A fitted model's guesses for real and hypothetical materials (not first-principles results):

With ML-DFT-r2SCAN, we obtain for hexagonal selenium(VI) oxide in #182 a predicted energy band gap of 1.0 eV.
With ML-r²SCAN+rVV10, we obtain for amorphous gallium-arsenic-tellurium (74 at.% Ga, 7 at.% As and 19 at.% Te) (remark: a learned potential made the glass) a mass per unit volume of 5.5 g cm⁻³.